Values estimated by a neural network for real and hypothetical materials.

Task: estimate the ML-r2SCAN+rVV10 with HSE06 band edges result for tantalum on the uranium site (Ta_U) in CaS₆Sr₂U in No. 216 (remark: further charges may be stable).
Answer: ε(+/0) − Ev 0.91 eV